{"compound": "ScInO3", "space_group": "No. 2", "method": "ML-r2SCAN meta-GGA", "ε∞": 4.23}
{"compound": "Ga3YTe6", "space_group": "No. 146", "method": "ML-PBE0", "ε∞": 10.1}
{"compound": "Cu5P2O10", "space_group": "No. 8", "method": "ML-HSE06 hybrid DFT", "ε∞": 3.51}
{"compound": "ordered Na0.5Li0.5S3", "space_group": "No. 87", "method": "ML-HSE06 hybrid DFT", "ε∞": 4.52}
{"compound": "MnCaNa2Cl6", "space_group": "No. 146", "method": "ML-HSE06 hybrid DFT", "ε∞": 2.66}
{"compound": "YLi2Ge3O8", "space_group": "No. 9", "method": "ML-HSE06 hybrid DFT", "ε∞": 3.19}
{"compound": "Bi3GaIn4Te12", "space_group": "No. 14", "method": "ML-r²SCAN and r²SCAN+rVV10", "ε∞": 12.7}
{"compound": "Nb2Cs5S4I9", "space_group": "No. 71", "method": "ML-HSE06 hybrid DFT", "ε∞": 3.77}